# ML estimates for possibly hypothetical materials (not calculations)

Task: estimate the ML-r2SCAN+rVV10 result for antiperovskite Sr3BiN(110) deposited on rhombohedral GeTe(11-20) (remark: this method failed a lab check).
Answer: work of separation 0.73 J/m²

Q: What does ML-r2SCAN give for tetragonal Sc3Ir9SeO7 (P42/nmc)?
A: The phonon-limited resistivity at 300 K is 20.5 μΩ cm.